compound & symmetry & theory & magnetisation [T] \\
\hline
Cu₃ZnSc₄O₄ & P3, trigonal & ML-r²SCAN & 0.022 \\